Read every value below as a machine-learned estimate of what the stated method would give, not as a calculation or measurement. Some random noise has been added.

We report the surrogate HSE binding energy of the complex (neutral pair from neutral constituents, positive means attraction) for B on Ge's site next to Cr on Ge's site in zinc-blende SiGe (F-43m, an ordered alloy) as 0.0 eV.
As for a defect pair of a B dopant on a Ge site and an Al dopant on a Ge site in zinc-blende SiGe (F-43m, modeled as an ordered alloy), the binding energy (positive if they attract) (between neutral defects) with surrogate HSE comes out at about 0.41 eV.
Result for the Y–Zr complex (Y_Si–Zr_i) in elemental silicon, surrogate HSE level, binding energy of the complex (neutral pair from neutral constituents, energy cost of separating the pair): about 2.6 eV.
The surrogate HSE functional places the binding energy (positive if they attract) (between neutral defects) for a defect pair of a substitutional O dopant and a substitutional Mo dopant in Si-I at 2.4 eV.
According to surrogate HSE, the interstitial trapping energy for the complex formed when one titanium atom in an interstitial position joins a monovacancy with three Ga substituted in its first shell in diamond cubic Si (remark: all defects neutral) equals 1.8 eV.
In the surrogate HSE description of the vacancy-centred C3BV cluster in α-Ge (remark: all defects neutral), the total cluster binding energy is 1.0 eV.
According to surrogate HSE, the binding energy (positive if they attract) (between neutral defects) for a Fe_Ge-Fe_i pair in diamond-cubic Ge (Fd-3m) equals 1.9 eV.
Evaluating the complex binding energy for neutral pair from neutral constituents (positive = bound) for the Mn–Al complex (Mn(i)–Al(Ge)) in diamond-cubic Ge with surrogate HSE gives 1.2 eV.
Question: For interstitial N next to interstitial O in zinc-blende SiGe (F-43m, an ordered alloy), what is the complex binding energy (energy released on pairing) for neutral pair from neutral constituents in surrogate HSE? Answer: about 1.68 eV.
Density functional theory with surrogate HSE puts the cluster binding energy (isolated neutral vacancy and dopants minus the neutral cluster) for a single B2TeV defect in diamond cubic elemental silicon at 4.1 eV.
What does surrogate HSE give for the association energy for neutral defects (positive means attraction) of a pair made of substitutional bromine and a palladium interstitial in silicon (Si)? 1.63 eV.
